Machine-learning estimates, not calculations

4H-carborundum in P6<sub>3</sub>mc, Ga<sub>C</sub>-Sb<sub>Si</sub> / ML-estimated DFT-HSE06 / binding energy (Fermi level at the conduction band minimum, positive means attraction) 0.62 eV
o-hafnium(IV) oxide in Pca2<sub>1</sub>, Sn<sub>Hf</sub>-V<sub>O</sub> / ML-predicted DFT-HSE06 (remark: shallow levels aren't counted) / E(2-/1-) - E<sub>VBM</sub> 4.82 eV
low quartz (silicon(IV) oxide), C<sub>O</sub>-V<sub>Si</sub> / ML-predicted DFT-HSE06 / binding energy (Fermi level in the middle of the gap, positive means attraction) 6.77 eV
α-Al2O3 in R-3c, Lu on Al's site next to S on O's site / ML-estimated DFT-HSE06 / binding energy (Lu<sub>Al</sub><sup>0</sup> + S<sub>O</sub><sup>2+</sup> → (Lu<sub>Al</sub>-S<sub>O</sub>)<sup>2+</sup>, positive means attraction) 0.71 eV
β-Ga2O3 in C2/m, Cu on Ga's site next to Se on O's site / ML-estimated DFT-HSE06 (remark: shallow levels aren't counted) / E(0/2+) - E<sub>VBM</sub> 1.76 eV
baddeleyite (zirconium(IV) oxide), Ge<sub>Zr</sub>-Si<sub>Zr</sub> / ML-predicted DFT-HSE06 (remark: shallow levels aren't counted) / E(3-/2-) - E<sub>VBM</sub> 5.18 eV